ML estimates for possibly hypothetical materials:

TcFe3Si8 (P4/mmm) | ML-r²SCAN | plasma frequency: 2.87 eV
rhombohedral MoAl₃O₆ (#155) | ML-r2SCAN+U | bulk modulus: 237 GPa
orthorhombic CuLiNaAs (#39) | ML-r²SCAN | estimated band gap: 0.65 eV
BaRuZnP (P4/nmm) | ML-r²SCAN | plasma frequency: 4.05 eV